The following values are all machine-learning estimates of the named functional's results, rather than calculations or measurements. Some random noise has been added.

For reference, the ML-estimated HSE06 binding energy (energy released when two neutral defects form a neutral pair) for H at an interstitial site immediately neighbouring Fe at a site normally held by Zn in zinc-blende ZnSe is about 2.2 eV.
ML-estimated HSE06 binding energy (neutral pair relative to its separate neutral parts, positive if bound) for the nearest-neighbour configuration of substitutional As on the O site and an extra Mo atom between lattice sites in La2O3: about 2.7 eV.
Entry for the nearest-neighbour configuration of an extra Au atom between lattice sites and one F atom in an interstitial position in Y2O3 (Ia-3): ML-estimated HSE06 neutral-pair binding energy (positive when the pair is more stable than its separate neutral parts) = about 1.6 eV.
Within ML-estimated HSE06, the pairing energy (isolated neutral defects minus neutral pair, positive if bound) for the Pt-on-Mo substitution immediately neighbouring one Sb atom in place of a host S atom in MoS2 (P63/mmc) comes to 1.2 eV.
The ML-estimated HSE06 number for the binding energy (drop in energy from two distant neutral defects to one neutral pair) of a complex of the Mn-on-In substitution and Zn at a site normally held by In at nearest-neighbour separation in In0.5Ga0.5As, with In and Ga in alternate (001) planes (the real alloy is mostly random) is about 0.4 eV.
Result for the Ru_i defect with Cl substituting for O as its nearest neighbour in BeO, ML-estimated HSE06 level, neutral binding energy (referenced to the two isolated neutral defects, positive if pairing is favoured): -0.71 eV.
With exchange and correlation described by ML-estimated HSE06, the pair binding energy (energy of the isolated neutral defects minus that of the neutral pair) for Zr substituting for Ga immediately neighbouring one Si atom in place of a host O atom in Ga2O3 (C2/m) is -0.5 eV.
The entry for the nearest-neighbour configuration of Mo at an interstitial site and an extra vanadium atom between lattice sites in SrTiO3 (I4/mcm) records the ML-estimated HSE06 association energy (energy released on pairing, with all species neutral) as 2.60 eV.
For the F_O substitutional defect and a single Ni interstitial on neighbouring sites in rock-salt MgO (remark: all defects neutral), ML-estimated HSE06 gives the binding energy as 0.7 eV.
The neutral binding energy (referenced to the two isolated neutral defects, positive if pairing is favoured) obtained with ML-estimated HSE06 for the Au_i defect and Ba at a site normally held by N in adjacent positions in the orthorhombic Si2N2O lattice is about 1.85 eV.
Result for the B interstitial next to interstitial Fe in zinc-blende GaAs, ML-estimated HSE06 level, neutral-pair binding energy: 2.94 eV.
Our ML-estimated HSE06 estimate of the defect-pair binding energy (all species neutral, positive for attraction) for Ag on the Mo sublattice directly beside Zr substituting for Mo in monolayer MoSe2 is 0.8 eV.
Applied to the 1NN complex of an extra Sc atom between lattice sites with Pt on the Zn sublattice in ZnO, ML-estimated HSE06 gives the binding energy (cost of moving the two defects far apart, all species neutral) as about 3.5 eV.
If you need the binding energy for the first-neighbour pair formed by one Hf atom in place of a host W atom and the Bi-on-W substitution in bulk 2H-WSe2 (remark: all defects neutral), ML-estimated HSE06 gives 0.4 eV.
Question: For Zr at an interstitial site with an extra H atom between lattice sites as its nearest neighbour in zinc-blende CdTe, what is the binding energy (separated minus paired, all defects neutral) in ML-estimated HSE06? Answer: 1.9 eV.
The ML-estimated HSE06 value of the defect-defect binding energy for interstitial Ti and a single Y atom replacing Si on neighbouring sites in ZrSiO4 (remark: all defects neutral) is 7.0 eV.
ML-estimated HSE06 | a complex of Zn occupying one B site and a vacancy on the N sublattice at nearest-neighbour separation in cubic BN | neutral-pair binding energy (positive when the pair is more stable than its separate neutral parts) | 6.08 eV
